lanthanum hexaboride (111) (calcium hexaboride type) with a vanadium(110) overlayer was studied in ML-r2SCAN+rVV10 (remark: this method failed a lab check), where its reversible work per unit area to separate the interface into two free surfaces equals 3.55 J m-2.
Within ML-r2SCAN+rVV10, Sc-terminated scandium diboride (0001) (aluminium diboride type) with a beryllium(0001) overlayer (remark: this method failed a lab check) is found to have a reversible work per unit area to separate the interface into two free surfaces of 3.52 J m-2.
Within ML-r2SCAN+rVV10, tin dioxide (100) (rutile type) with an osmium(0001) overlayer (remark: this method failed a lab check) is found to have a reversible work per unit area to separate the interface into two free surfaces of 2.21 J m-2.
Within ML-r2SCAN+rVV10, Sr(111) on RuSi(110) (caesium chloride structure) (remark: this method failed a lab check) is found to have a reversible work per unit area to separate the interface into two free surfaces of 2.11 J m-2.
Sb(0001) on BaO-ended BaZrO3(001) (cubic perovskite structure) was studied in ML-r2SCAN+rVV10 (remark: this method failed a lab check), where its reversible work per unit area to separate the interface into two free surfaces equals 0.31 J m-2.
Within ML-r2SCAN+rVV10, Zr-terminated zirconium tin carbide (0001) (211 MAX type) with a Pt3Sn(111) overlayer (remark: this method failed a lab check) is found to have a reversible work per unit area to separate the interface into two free surfaces of 4.82 J m-2.
barium oxide (110) (rock salt type) with a nickel(111) overlayer was studied in ML-r2SCAN+rVV10 (remark: this method failed a lab check), where its reversible work per unit area to separate the interface into two free surfaces equals 1.30 J m-2.
lead tungstate (101) (scheelite type) with a CuAu(101) overlayer was studied in ML-r2SCAN+rVV10 (remark: this method failed a lab check), where its reversible work per unit area to separate the interface into two free surfaces equals 0.57 J m-2.
Within ML-r2SCAN+rVV10, B-terminated vanadium diboride (0001) (aluminium diboride type) with an indium(101) overlayer (remark: this method failed a lab check) is found to have a reversible work per unit area to separate the interface into two free surfaces of 1.88 J m-2.
carbon(111) (diamond structure) with an iron(110) overlayer was studied in ML-r2SCAN+rVV10 (remark: this method failed a lab check), where its reversible work per unit area to separate the interface into two free surfaces equals 2.51 J m-2.
Within ML-r2SCAN+rVV10, lanthanum aluminate (11−20) (rhombohedral perovskite type) with a platinum(001) overlayer (remark: this method failed a lab check) is found to have a reversible work per unit area to separate the interface into two free surfaces of 1.51 J m-2.
Within ML-r2SCAN+rVV10, niobium pentoxide (111) (B-type pentoxide type) with a titanium aluminide (101) overlayer (remark: this method failed a lab check) is found to have a reversible work per unit area to separate the interface into two free surfaces of 2.19 J m-2.